These calculated values have been blurred a little, so none is exact.

The approximate HSE06 number for the dopant energy at the interface relative to that in bulk GaN of interfacial Sc occupying Al or Ga lattice sites in the Al0.25Ga0.75N/GaN(0001) heterostructure (2.85×10¹⁴ cm⁻²) is -0.03 eV.
The entry for Mo0.75W0.25Se2/SnS bilayer records the approximate r2SCAN+rVV10 with HSE06 band edges conduction-band offset (top layer minus the bottom layer) as about -0.68 eV.
The value we adopt for the approximate dielectric-dependent hybrid + SOC conduction-band offset (second layer minus the first layer) of the β-(Al0.75Ga0.25)2O3/β-(Al0.125Ga0.875)2O3 interface grown on β-Al1.5Ga0.5O3(010) is -1.2 eV.
Within approximate r2SCAN (Ansatz, unrelaxed), the shift in the Schottky barrier for electrons for a-Ti0.50(Si,Ge)0.50/Si0.5Ge0.5 (contact sample 1, dopant: In on Ge, plane 2, site 3, NN: 2 Ge, 2 Si) comes to about 0.5 eV.
The predicted upper-bound migration barrier for 3D percolation for In migration by the interstitial mechanism in ZrSiO4 (I41/amd, zircon-type, charge +3), using approximate r²SCAN, is about 1.9 eV.
The table lists the approximate r²SCAN dopant energy at the interface relative to that in bulk Al0.25Ga0.75N for Ge in place of Al or Ga at the interface of Al0.25Ga0.75N on GaN(0001) (0.95×10¹⁴ per cm²) as about -0.1 eV.
Estimated grain boundary segregation energy for the lowest-energy site for Ir in Al at 850 K (approximate r²SCAN): about -0.9 eV.
With exchange and correlation described by approximate r2SCAN with HSE06 band edges, the φBn for WIr/c-BN (001) (remark: this method failed its lab check) is about 3.72 eV.
The approximate r²SCAN prediction for the migration barrier in all three dimensions of diffusion of the F_N-Va_N complex in hexagonal boron nitride (P63/mmc, hexagonal, triply positive) (remark: r2SCAN's barrier changed by -0.39 eV from the smaller supercell to the larger, so it may not be converged in the cell's size; The guest and the vacancy have formal charges of one sign, so they may repel, and be kept together only by the definition; At the highest saddle the closed shell isn't the lowest electronic state) is about 4.4 eV.
The approximate r2SCAN with hybrid band edges prediction for the hole barrier height of amorphous Ta2O5 on Ge7Sn (remark: a learned potential made the glass; this method failed its lab check) is 4.34 eV.
Note that the approximate HSE06 migration barrier in all three dimensions for diffusion of the Sb_As-Va_As complex in aluminum arsenide (AlAs) (singly negative) is about 3.04 eV.
For diffusion of the Sb_As-Va_As complex in ordered zinc blende In0.5Ga0.5As (P-4m2, tetragonal, singly positive), the approximate HSE06 highest saddle-point energy for solute jumps is about 2.51 eV.
At the approximate r²SCAN level, the grain boundary segregation free energy for fluorine in silver at 850 K is -0.34 eV.
Q: What is the approximate r2SCAN+rVV10 work of separation without relaxation for monolayer GeSe on Ta(110) (remark: the sheet didn't stay whole)? A: about 4.3 J/m2.
Using approximate HSE06, we find that the (0/-) thermodynamic transition level above the valence band edge for the (Zn_Ga + Zn_Ga) complex in β-gallium oxide (C2/m, monoclinic) is 1.10 eV.
Going by approximate r2SCAN (Ansatz, on VASP's structure), the segregation energy ΔE_seg vs. bulk for a-Ti0.33(Si,Ge)0.67/Si0.5Ge0.5 (contact sample 3, dopant: P on Ge, plane 2, site 3, NN: 1 Ge, 3 Si) should be -0.36 eV.
Based on approximate HSE06, the Eb (energy cost of separating the pair) for EF at midgap for the (N_O + F_O) complex in IGZO (InGaZnO4) (P2/m, monoclinic, chemically ordered alloy) is estimated at about -0.2 eV.
